Predictions of a model fitted to DFT for possibly hypothetical materials (not calculations):

1. Ru3Ga in contact with a-Al2O3: ML-r²SCAN (remark: a learned potential made the glass; this method failed a lab check) metal gate effective work function 4.42 eV
2. Cu3Ir in contact with a-Al2O3, with 7 interfacial O atoms per nm²: ML-r²SCAN (remark: a learned potential made the glass; this method failed a lab check) metal gate effective work function 5.96 eV
3. PtSi in contact with a-HfSiO4, with 4.5 interfacial O atoms per nm²: ML-r²SCAN (remark: a learned potential made the glass; this method failed a lab check) metal gate effective work function 4.91 eV
4. Sr3V in contact with a-Al2O3: ML-r²SCAN (remark: a learned potential made the glass; this method failed a lab check) metal gate effective work function 3.29 eV
5. AuOs in contact with a-HfSiO4: ML-r²SCAN (remark: a learned potential made the glass; this method failed a lab check) metal gate effective work function 4.86 eV
6. Fe3Os in contact with a-ZrO2, with 4.5 interfacial O atoms per nm²: ML-r²SCAN (remark: a learned potential made the glass; this method failed a lab check) metal gate effective work function 4.70 eV
7. largely disordered Cu3Zr in contact with a-ZrO2: ML-r²SCAN (remark: a learned potential made the glass; this method failed a lab check) metal gate effective work function 3.71 eV
8. IrTa in contact with a-HfO2, with 4.5 interfacial O atoms per nm²: ML-r²SCAN (remark: a learned potential made the glass; this method failed a lab check) metal gate effective work function 4.44 eV
9. OsZr in contact with a-ZrO2, with 2 interfacial O atoms per nm²: ML-r²SCAN (remark: a learned potential made the glass; this method failed a lab check) metal gate effective work function 3.71 eV
10. SiRu in contact with a-HfO2: ML-r²SCAN (remark: a learned potential made the glass; this method failed a lab check) metal gate effective work function 4.09 eV
11. largely disordered PbTi in contact with a-HfO2, with 2 interfacial O atoms per nm²: ML-r²SCAN (remark: a learned potential made the glass; this method failed a lab check) metal gate effective work function 3.77 eV
12. PdV in contact with a-HfO2, with 4.5 interfacial O atoms per nm²: ML-r²SCAN (remark: a learned potential made the glass; this method failed a lab check) metal gate effective work function 4.49 eV
13. Zr3Be in contact with a-HfSiO4: ML-r²SCAN (remark: a learned potential made the glass; this method failed a lab check) metal gate effective work function 3.89 eV
14. Tc3Ir in contact with a-SiO2: ML-r²SCAN (remark: a learned potential made the glass; this method failed a lab check) metal gate effective work function 4.33 eV
15. Pt3Ga in contact with a-HfO2: ML-r²SCAN (remark: a learned potential made the glass; this method failed a lab check) metal gate effective work function 4.76 eV
16. largely disordered La in contact with a-HfSiO4, with 4.5 interfacial O atoms per nm²: ML-r²SCAN (remark: a learned potential made the glass; this method failed a lab check) metal gate effective work function 3.60 eV
17. SbSi3 in contact with a-SiO2: ML-r²SCAN (remark: a learned potential made the glass; this method failed a lab check) metal gate effective work function 4.14 eV
18. MgNi in contact with a-ZrO2: ML-r²SCAN (remark: a learned potential made the glass; this method failed a lab check) metal gate effective work function 3.58 eV
19. crystalline Ir3Al in contact with a-Al2O3, with 2 interfacial O atoms per nm²: ML-r²SCAN (remark: a learned potential made the glass; this method failed a lab check) metal gate effective work function 5.09 eV
20. MgPt in contact with a-HfSiO4: ML-r²SCAN (remark: a learned potential made the glass; this method failed a lab check) metal gate effective work function 3.95 eV
21. Fe3Mo in contact with a-Al2O3, with 2 interfacial O atoms per nm²: ML-r²SCAN (remark: a learned potential made the glass; this method failed a lab check) metal gate effective work function 4.50 eV
22. V3Ni in contact with a-ZrO2: ML-r²SCAN (remark: a learned potential made the glass; this method failed a lab check) metal gate effective work function 4.03 eV
23. Ba3Co in contact with a-ZrO2: ML-r²SCAN (remark: a learned potential made the glass; this method failed a lab check) metal gate effective work function 3.54 eV
24. crystalline VC in contact with a-ZrO2, with 7 interfacial O atoms per nm²: ML-r²SCAN (remark: a learned potential made the glass; this method failed a lab check) metal gate effective work function 4.18 eV